Surrogate-model predictions

| Crystal | Symmetry | System | Functional | Remark | Result |
|---|---|---|---|---|---|
| baddeleyite-type HfO2 | - | complex of a single Br atom replacing O and a single Cd atom replacing Hf at nearest-neighbour separation | estimated HSE06 | - | binding energy (positive if they attract) (Br_O(+1) + Cd_Hf(-2) → Br_O–Cd_Hf(-1)) 1.36 eV |
| GaN | - | interstitial W atom, q = +4, wurtzite | estimated HSE06 | - | long-range migration barrier 1.79 eV |
| diamond cubic Si | Fd-3m | Zn atom occupying a Si site next to a Na interstitial | ML-estimated HSE06 | - | binding energy of the neutral pair 1.58 eV |
| 4H-SiC | - | Se_C-Zn_C pair | ML-estimated HSE06 | shallow levels aren't counted | thermodynamic charge transition level (+1/0) from the valence band 1.07 eV |
| baddeleyite (ZrO2) | - | first-neighbour pair formed by an extra Cu atom between lattice sites and the Si_Zr substitutional defect | ML-HSE06 | - | reaction energy gain for Si_Zr(0) + Cu_i(+2) → Si_Zr–Cu_i(+2) 1.07 eV |